Values estimated by a neural network for possibly hypothetical materials.

According to ML-r2SCAN, tetragonal Zn4Tc3Ni8Au in #123 has a mean imaginary part of the interband dielectric function from 800 to 2500 nm of 58.8.
According to ML-r2SCAN+U and HSE06, monoclinic RhTi23O48 in #8 has a maximum longitudinal piezoelectric stress coefficient of 0.61 C/m².
According to ML-r2SCAN, hexagonal BaCuSi in #194 has a K of 54 GPa.
At the ML-r2SCAN level, orthorhombic Ir8Al2Sn in #44 shows an interband contribution to ε_2 at 1.25 eV of 44.0.
According to ML-r2SCAN+U shifted to the HSE06 gap, Tb4Ni3MnO12 in P-1 has a refractive index for 589 nm light polarised parallel to the c-axis of 2.57.
At the ML-HSE06 with spin–orbit coupling level, the In0.625Al0.1875Ga0.1875As/Al0.4375In0.5625As interface, coherently strained to (001)-oriented InP shows a predicted band gap E_g of In0.5625Al0.4375As of 1.29 eV.
According to ML-r2SCAN, orthorhombic Ba3Pd2Ga2 in #71 has a C_abs/V of a small sphere in water (400–700 nm) of 26.7 μm²/μm³.
At the ML-r2SCAN+rVV10 level, orthorhombic La2Sc14Te3S21 in #57 shows a mass-specific isochoric heat capacity at 298 K of 0.462 J/(g K).
At the ML-r2SCAN level, C2Mg3In in Fm-3m shows a C_abs/V of a small sphere in water (400–700 nm) of 14.1 μm²/μm³.
At the ML-r2SCAN with HSE06 band edges level, tin incorporated on the indium sublattice (Sn_In) in trigonal Mg2In6Se2S9 in #164 (Δμ at the growth limit of lowest defect ΔH_f) (remark: further charges may be stable) shows an energy of formation for net charge 0 with the electron chemical potential at the VBM of 0.35 eV.
According to ML-r2SCAN+rVV10, tetragonal RuInGe2 in #136 has a density of 7.91 g/cm³.
At the ML-r2SCAN level, trigonal RbGaSiO4 in #159 shows a hole effective mass in the ab plane of 7.1 m_e.
According to ML-r2SCAN+rVV10 shifted to the HSE06 gap, monoclinic KS3 in #14 has a refractive index in the long-wavelength limit of 2.20.
At the ML-HSE06 level, NaInO2 in C2/c shows a refractive index anisotropy (Δn) of 0.098.
According to ML-r2SCAN+rVV10 with HSE06 band edges, a GaSb (110)/KErTe2 (10-11) heterostructure (remark: 4f levels left out) has a conduction band discontinuity ΔE_c (positive if higher in GaSb) of -0.35 eV.
At the ML-r2SCAN level, rhombohedral Ti3Hg2C2 in #166 shows a predicted fundamental gap including spin–orbit effects of 0.00 eV.